Task: estimate the ML model of a dielectric-dependent hybrid with spin–orbit coupling result for the β-Al$_{0.25}$In$_{0.25}$Ga$_{1.5}$O$_{3}$/β-AlGaO$_{3}$ heterojunction, (001) orientation, at the in-plane lattice constant of β-AlIn$_{0.25}$Ga$_{0.75}$O$_{3}$ (remark: this method failed a lab check).
Answer: VBM of β-Al$_{0.25}$In$_{0.25}$Ga$_{1.5}$O$_{3}$ relative to β-AlGaO$_{3}$ 0.1 eV

Q: What does an ML model of a dielectric-dependent hybrid with spin–orbit coupling give for the Ba$_{0.5}$Sr$_{0.5}$Hf$_{0.75}$Ti$_{0.25}$O$_{3}$/BaSnO$_{3}$ heterojunction, (001) orientation, at the in-plane lattice constant of Ba$_{0.5}$Pb$_{0.5}$TiO$_{3}$ (remark: this method failed a lab check)?
A: The VBM of Ba$_{0.5}$Sr$_{0.5}$Hf$_{0.75}$Ti$_{0.25}$O$_{3}$ relative to BaSnO$_{3}$ is 0.4 eV.

Q: What does an ML model of a dielectric-dependent hybrid with spin–orbit coupling give for LaLuO3/PbSnO3 on PbHf0.75Ti0.25O3(001) (remark: this method failed a lab check)?
A: The VBM of LaLuO$_{3}$ relative to PbSnO$_{3}$ is -0.1 eV.

Task: estimate the ML model of a dielectric-dependent hybrid with spin–orbit coupling result for the BiSc$_{0.5}$Al$_{0.5}$O$_{3}$/CaSn$_{0.75}$Hf$_{0.25}$O$_{3}$ heterojunction, (001) orientation, at the in-plane lattice constant of AgNbO$_{3}$ (remark: this method failed a lab check).
Answer: VBM of BiAl$_{0.5}$Sc$_{0.5}$O$_{3}$ relative to CaHf$_{0.25}$Sn$_{0.75}$O$_{3}$ 1.4 eV

Q: What does an ML model of a dielectric-dependent hybrid with spin–orbit coupling give for the β-AlGa$_{0.5}$In$_{0.5}$O$_{3}$/β-AlGaO$_{3}$ heterojunction, (001) orientation, at the in-plane lattice constant of β-Al$_{1.25}$Ga$_{0.75}$O$_{3}$ (remark: this method failed a lab check)?
A: The VBM of β-AlIn$_{0.5}$Ga$_{0.5}$O$_{3}$ relative to β-AlGaO$_{3}$ is 0.3 eV.

Task: estimate the ML model of a dielectric-dependent hybrid with spin–orbit coupling result for β-Al1.5In0.25Ga0.25O3/β-AlIn0.25Ga0.75O3 on β-Al0.5Ga1.5O3(010) (remark: this method failed a lab check).
Answer: VBM of β-Al$_{1.5}$In$_{0.25}$Ga$_{0.25}$O$_{3}$ relative to β-AlIn$_{0.25}$Ga$_{0.75}$O$_{3}$ -0.1 eV

Q: What does an ML model of a dielectric-dependent hybrid with spin–orbit coupling give for the K$_{0.5}$Na$_{0.5}$Ta$_{0.25}$Nb$_{0.75}$O$_{3}$/AgTaO$_{3}$ heterojunction, (001) orientation, at the in-plane lattice constant of BaSn$_{0.5}$Ge$_{0.5}$O$_{3}$ (remark: this method failed a lab check)?
A: The VBM of K$_{0.5}$Na$_{0.5}$Ta$_{0.25}$Nb$_{0.75}$O$_{3}$ relative to AgTaO$_{3}$ is -0.4 eV.

Q: What does an ML model of a dielectric-dependent hybrid with spin–orbit coupling give for the β-Ga$_{1.25}$Al$_{0.75}$O$_{3}$/β-Al$_{0.5}$In$_{0.25}$Ga$_{1.25}$O$_{3}$ heterojunction, (010) orientation, at the in-plane lattice constant of β-Al$_{0.25}$Ga$_{1.75}$O$_{3}$ (remark: this method failed a lab check)?
A: The VBM of β-Al$_{0.75}$Ga$_{1.25}$O$_{3}$ relative to β-Al$_{0.5}$In$_{0.25}$Ga$_{1.25}$O$_{3}$ is -0.1 eV.

Q: What does an ML model of a dielectric-dependent hybrid with spin–orbit coupling give for SrSnO3/Ba0.5Sr0.5ZrO3 on KNbO3(001) (remark: this method failed a lab check)?
A: The VBM of SrSnO$_{3}$ relative to Ba$_{0.5}$Sr$_{0.5}$ZrO$_{3}$ is -0.3 eV.

Task: estimate the ML model of a dielectric-dependent hybrid with spin–orbit coupling result for the Ag$_{0.5}$K$_{0.5}$SbO$_{3}$/BaTiO$_{3}$ heterojunction, (001) orientation, at the in-plane lattice constant of KTaO$_{3}$ (remark: this method failed a lab check).
Answer: VBM of K$_{0.5}$Ag$_{0.5}$SbO$_{3}$ relative to BaTiO$_{3}$ 0.2 eV

Q: What does an ML model of a dielectric-dependent hybrid with spin–orbit coupling give for LaGa0.75Sc0.25O3/LaAl0.25Sc0.75O3 on LSAT(001) (remark: this method failed a lab check)?
A: The VBM of LaGa$_{0.75}$Sc$_{0.25}$O$_{3}$ relative to LaAl$_{0.25}$Sc$_{0.75}$O$_{3}$ is -0.2 eV.

Q: What does an ML model of a dielectric-dependent hybrid with spin–orbit coupling give for the PbTi$_{0.25}$Zr$_{0.75}$O$_{3}$/LaInO$_{3}$ heterojunction, (001) orientation, at the in-plane lattice constant of LaInO$_{3}$ (remark: this method failed a lab check)?
A: The VBM of PbZr$_{0.75}$Ti$_{0.25}$O$_{3}$ relative to LaInO$_{3}$ is 0.7 eV.

Task: estimate the ML model of a dielectric-dependent hybrid with spin–orbit coupling result for the KNbO$_{3}$/YInO$_{3}$ heterojunction, (001) orientation, at the in-plane lattice constant of SrSnO$_{3}$ (remark: this method failed a lab check).
Answer: VBM of KNbO$_{3}$ relative to YInO$_{3}$ 0.1 eV

Task: estimate the ML model of a dielectric-dependent hybrid with spin–orbit coupling result for the LaScO$_{3}$/PbZrO$_{3}$ heterojunction, (001) orientation, at the in-plane lattice constant of LaInO$_{3}$ (remark: this method failed a lab check).
Answer: VBM of LaScO$_{3}$ relative to PbZrO$_{3}$ -0.8 eV

Q: What does an ML model of a dielectric-dependent hybrid with spin–orbit coupling give for the β-Al$_{0.25}$In$_{0.25}$Ga$_{1.5}$O$_{3}$/β-AlGaO$_{3}$ heterojunction, (010) orientation, at the in-plane lattice constant of β-Al$_{0.75}$Ga$_{1.25}$O$_{3}$ (remark: this method failed a lab check)?
A: The VBM of β-Al$_{0.25}$In$_{0.25}$Ga$_{1.5}$O$_{3}$ relative to β-AlGaO$_{3}$ is 0.1 eV.

Q: What does an ML model of a dielectric-dependent hybrid with spin–orbit coupling give for La0.5Bi0.5ScO3/K0.5Ag0.5NbO3 on PbSnO3(001) (remark: this method failed a lab check)?
A: The VBM of La$_{0.5}$Bi$_{0.5}$ScO$_{3}$ relative to K$_{0.5}$Ag$_{0.5}$NbO$_{3}$ is 0.3 eV.

Q: What does an ML model of a dielectric-dependent hybrid with spin–orbit coupling give for the Ca$_{0.5}$Sr$_{0.5}$SnO$_{3}$/SrSn$_{0.25}$Zr$_{0.75}$O$_{3}$ heterojunction, (001) orientation, at the in-plane lattice constant of CaZrO$_{3}$ (remark: this method failed a lab check)?
A: The VBM of Sr$_{0.5}$Ca$_{0.5}$SnO$_{3}$ relative to SrZr$_{0.75}$Sn$_{0.25}$O$_{3}$ is -0.2 eV.

Task: estimate the ML model of a dielectric-dependent hybrid with spin–orbit coupling result for the β-Al$_{0.5}$In$_{0.25}$Ga$_{1.25}$O$_{3}$/β-In$_{0.25}$Al$_{0.75}$GaO$_{3}$ heterojunction, (010) orientation, at the in-plane lattice constant of β-Ga$_{2}$O$_{3}$ (remark: this method failed a lab check).
Answer: VBM of β-Al$_{0.5}$In$_{0.25}$Ga$_{1.25}$O$_{3}$ relative to β-Al$_{0.75}$In$_{0.25}$GaO$_{3}$ 0.1 eV

Task: estimate the ML model of a dielectric-dependent hybrid with spin–orbit coupling result for AgTaO3/Ca0.5Pb0.5Sn0.5Ti0.5O3 on PbTiO3(001) (remark: this method failed a lab check).
Answer: VBM of AgTaO$_{3}$ relative to Ca$_{0.5}$Pb$_{0.5}$Sn$_{0.5}$Ti$_{0.5}$O$_{3}$ -0.5 eV

Q: What does an ML model of a dielectric-dependent hybrid with spin–orbit coupling give for β-Al1.5In0.5O3/β-AlGaO3 on β-Al0.5Ga1.5O3(001) (remark: this method failed a lab check)?
A: The VBM of β-Al$_{1.5}$In$_{0.5}$O$_{3}$ relative to β-AlGaO$_{3}$ is -0.1 eV.

Task: estimate the ML model of a dielectric-dependent hybrid with spin–orbit coupling result for β-AlGaO3/β-AlIn0.25Ga0.75O3 on β-Ga2O3(010) (remark: this method failed a lab check).
Answer: VBM of β-AlGaO$_{3}$ relative to β-AlIn$_{0.25}$Ga$_{0.75}$O$_{3}$ 0.1 eV

Task: estimate the ML model of a dielectric-dependent hybrid with spin–orbit coupling result for the AgNbO$_{3}$/SrGe$_{0.75}$Hf$_{0.25}$O$_{3}$ heterojunction, (001) orientation, at the in-plane lattice constant of K$_{0.5}$Na$_{0.5}$TaO$_{3}$ (remark: this method failed a lab check).
Answer: VBM of AgNbO$_{3}$ relative to SrHf$_{0.25}$Ge$_{0.75}$O$_{3}$ 0.8 eV

Q: What does an ML model of a dielectric-dependent hybrid with spin–orbit coupling give for the SrTiO$_{3}$/NaNbO$_{3}$ heterojunction, (001) orientation, at the in-plane lattice constant of SmScO$_{3}$ (remark: this method failed a lab check)?
A: The VBM of SrTiO$_{3}$ relative to NaNbO$_{3}$ is 0.2 eV.

Q: What does an ML model of a dielectric-dependent hybrid with spin–orbit coupling give for AgNbO3/PbTiO3 on Sr0.5Pb0.5SnO3(001) (remark: this method failed a lab check)?
A: The VBM of AgNbO$_{3}$ relative to PbTiO$_{3}$ is -0.3 eV.